Approximate values from a learned model for real and hypothetical materials.

## In0.625Al0.375As0.8125Sb0.1875/In0.1875Ga0.8125P0.25Sb0.75 heterostructure on a (001) InAs substrate
ML-HSE06 + spin-orbit coupling results
remark: this method failed a lab check
band offset VBM(In0.625Al0.375As0.8125Sb0.1875) − VBM(In0.1875Ga0.8125P0.25Sb0.75): -0.45 eV

## AlxGa1−xAs (x = 0.1875)/InxAl1−xP (x = 0.9375) heterostructure on a (001) InP substrate
ML-HSE06 + spin-orbit coupling results
remark: this method failed a lab check
band offset VBM(Al0.1875Ga0.8125As) − VBM(In0.9375Al0.0625P): 0.53 eV

## Si/GaAs on ZnSe(110)
ML-HSE06 + spin-orbit coupling results
remark: this method failed a lab check
band offset VBM(Si) − VBM(GaAs): -0.06 eV

## InxAl1−xP (x = 0.125)/AlxGa1−xP (x = 0.8125) heterostructure on a (001) GaP substrate
ML-HSE06 + spin-orbit coupling results
remark: this method failed a lab check
band offset VBM(In0.125Al0.875P) − VBM(Al0.8125Ga0.1875P): 0.05 eV

## Si0.6875Ge0.1875Sn0.125/Si0.96875Sn0.03125 on Si0.25Ge0.75(001)
ML-HSE06 + spin-orbit coupling results
remark: this method failed a lab check
band offset VBM(Si0.6875Ge0.1875Sn0.125) − VBM(Si0.96875Sn0.03125): 0.21 eV

## AlP1−xSbx (x = 0.0625)/InxGa1−xP (x = 0.625) heterostructure on a (001) GaAs substrate
ML-HSE06 + spin-orbit coupling results
remark: this method failed a lab check
band offset VBM(AlP0.9375Sb0.0625) − VBM(In0.625Ga0.375P): -0.19 eV

## InxGa1−xAs (x = 0.6875)/In0.4375Ga0.5625As0.375Sb0.625 heterostructure on a (001) InSb substrate
ML-HSE06 + spin-orbit coupling results
remark: this method failed a lab check
band offset VBM(In0.6875Ga0.3125As) − VBM(In0.4375Ga0.5625As0.375Sb0.625): -0.18 eV

## In0.625Al0.375As0.375Sb0.625/Al0.8125Ga0.1875As0.4375Sb0.5625 heterostructure on a (001) In0.75Al0.25As substrate
ML-HSE06 + spin-orbit coupling results
remark: this method failed a lab check
band offset VBM(In0.625Al0.375As0.375Sb0.625) − VBM(Al0.8125Ga0.1875As0.4375Sb0.5625): 0.42 eV

## In0.5625Ga0.4375As0.9375P0.0625/Al0.6875Ga0.3125As0.375Sb0.625 heterostructure on a (110) GaAs substrate
ML-HSE06 + spin-orbit coupling results
remark: this method failed a lab check
band offset VBM(In0.5625Ga0.4375As0.9375P0.0625) − VBM(Al0.6875Ga0.3125As0.375Sb0.625): -0.33 eV

## In0.625Al0.375As0.9375Sb0.0625/InAs0.25P0.375Sb0.375 heterostructure on a (001) GaSb substrate
ML-HSE06 + spin-orbit coupling results
remark: this method failed a lab check
band offset VBM(In0.625Al0.375As0.9375Sb0.0625) − VBM(InAs0.25P0.375Sb0.375): -0.27 eV

## InxGa1−xSb (x = 0.25)/In0.9375Ga0.0625As0.3125P0.6875 heterostructure on a (001) InAs substrate
ML-HSE06 + spin-orbit coupling results
remark: this method failed a lab check
band offset VBM(In0.25Ga0.75Sb) − VBM(In0.9375Ga0.0625As0.3125P0.6875): 0.84 eV

## In0.25Al0.75As0.3125P0.6875/ZnxCd1−xS (x = 0.375) heterostructure on a (001) GaAs substrate
ML-HSE06 + spin-orbit coupling results
remark: this method failed a lab check
band offset VBM(In0.25Al0.75As0.3125P0.6875) − VBM(Zn0.375Cd0.625S): 0.90 eV

## ZnSe0.9375Te0.0625/InP on Ge(110)
ML-HSE06 + spin-orbit coupling results
remark: this method failed a lab check
band offset VBM(ZnSe0.9375Te0.0625) − VBM(InP): -0.52 eV

## Si1−xSnx (x = 0.09375)/Zn0.8125Cd0.0625Mg0.125Se heterostructure on a (001) Ge substrate
ML-HSE06 + spin-orbit coupling results
remark: this method failed a lab check
band offset VBM(Si0.90625Sn0.09375) − VBM(Zn0.8125Cd0.0625Mg0.125Se): 1.07 eV

## InxAl1−xSb (x = 0.25)/indium phosphide heterostructure on a (001) GaAs substrate
ML-HSE06 + spin-orbit coupling results
remark: this method failed a lab check
band offset VBM(In0.25Al0.75Sb) − VBM(InP): 1.20 eV

## cadmium telluride/cadmium sulfide heterostructure on a (001) InP substrate
ML-HSE06 + spin-orbit coupling results
remark: this method failed a lab check
band offset VBM(CdTe) − VBM(CdS): 1.69 eV

## indium phosphide/InAs1−xSbx (x = 0.1875) heterostructure on a (001) InP substrate
ML-HSE06 + spin-orbit coupling results
remark: this method failed a lab check
band offset VBM(InP) − VBM(InAs0.8125Sb0.1875): -0.85 eV

## GaAs1−xPx (x = 0.125)/AlxGa1−xAs (x = 0.9375) heterostructure on a (001) GaP0.625Sb0.375 substrate
ML-HSE06 + spin-orbit coupling results
remark: this method failed a lab check
band offset VBM(GaAs0.875P0.125) − VBM(Al0.9375Ga0.0625As): 0.53 eV

## GaAs1−xPx (x = 0.875)/In0.625Al0.125Ga0.25As heterostructure on a (001) GaAs substrate
ML-HSE06 + spin-orbit coupling results
remark: this method failed a lab check
band offset VBM(GaAs0.125P0.875) − VBM(In0.625Al0.125Ga0.25As): -0.39 eV

## silicon/AlAs0.4375P0.5Sb0.0625 heterostructure on a (110) Ge substrate
ML-HSE06 + spin-orbit coupling results
remark: this method failed a lab check
band offset VBM(Si) − VBM(AlAs0.4375P0.5Sb0.0625): 0.48 eV

## InxGa1−xP (x = 0.5)/gallium phosphide heterostructure on a (001) AlP substrate
ML-HSE06 + spin-orbit coupling results
remark: this method failed a lab check
band offset VBM(In0.5Ga0.5P) − VBM(GaP): 0.16 eV

## Ge1−xSnx (x = 0.125)/In0.375Al0.5Ga0.125As heterostructure on a (110) GaAs substrate
ML-HSE06 + spin-orbit coupling results
remark: this method failed a lab check
band offset VBM(Ge0.875Sn0.125) − VBM(In0.375Al0.5Ga0.125As): 0.95 eV

## In0.1875Ga0.8125P0.625Sb0.375/In0.5625Al0.4375As0.6875P0.3125 on AlP0.875Sb0.125(110)
ML-HSE06 + spin-orbit coupling results
remark: this method failed a lab check
band offset VBM(In0.1875Ga0.8125P0.625Sb0.375) − VBM(In0.5625Al0.4375As0.6875P0.3125): 0.57 eV

## InxGa1−xSb (x = 0.3125)/InxGa1−xAs (x = 0.125) heterostructure on a (001) InP substrate
ML-HSE06 + spin-orbit coupling results
remark: this method failed a lab check
band offset VBM(In0.3125Ga0.6875Sb) − VBM(In0.125Ga0.875As): 0.82 eV

## GaAs1−xSbx (x = 0.3125)/indium phosphide heterostructure on a (001) In0.6875Al0.3125Sb substrate
ML-HSE06 + spin-orbit coupling results
remark: this method failed a lab check
band offset VBM(GaAs0.6875Sb0.3125) − VBM(InP): 0.60 eV

## Al0.125Ga0.875As0.5625P0.4375/In0.375Al0.625P on GaAs(001)
ML-HSE06 + spin-orbit coupling results
remark: this method failed a lab check
band offset VBM(Al0.125Ga0.875As0.5625P0.4375) − VBM(In0.375Al0.625P): 0.60 eV

## In0.375Al0.625P0.9375Sb0.0625/aluminum phosphide heterostructure on a (110) AlP substrate
ML-HSE06 + spin-orbit coupling results
remark: this method failed a lab check
band offset VBM(In0.375Al0.625P0.9375Sb0.0625) − VBM(AlP): 0.79 eV

## Al0.875Ga0.125As0.1875Sb0.8125/Al0.625Ga0.375As0.5P0.5 on GaAs(001)
ML-HSE06 + spin-orbit coupling results
remark: this method failed a lab check
band offset VBM(Al0.875Ga0.125As0.1875Sb0.8125) − VBM(Al0.625Ga0.375As0.5P0.5): 1.14 eV

## AlxGa1−xAs (x = 0.4375)/germanium heterostructure on a (001) Si0.75Ge0.25 substrate
ML-HSE06 + spin-orbit coupling results
remark: this method failed a lab check
band offset VBM(Al0.4375Ga0.5625As) − VBM(Ge): -0.85 eV

## In0.5625Ga0.4375As0.0625Sb0.9375/CdSe on In0.375Al0.625Sb(110)
ML-HSE06 + spin-orbit coupling results
remark: this method failed a lab check
band offset VBM(In0.5625Ga0.4375As0.0625Sb0.9375) − VBM(CdSe): 1.37 eV

## gallium antimonide/In0.875Al0.0625Ga0.0625As heterostructure on a (001) In0.625Al0.375Sb substrate
ML-HSE06 + spin-orbit coupling results
remark: this method failed a lab check
band offset VBM(GaSb) − VBM(In0.875Al0.0625Ga0.0625As): 0.42 eV

## In0.8125Ga0.1875As0.1875P0.8125/Al0.625Ga0.375As0.5Sb0.5 on In0.25Ga0.75As(001)
ML-HSE06 + spin-orbit coupling results
remark: this method failed a lab check
band offset VBM(In0.8125Ga0.1875As0.1875P0.8125) − VBM(Al0.625Ga0.375As0.5Sb0.5): -0.55 eV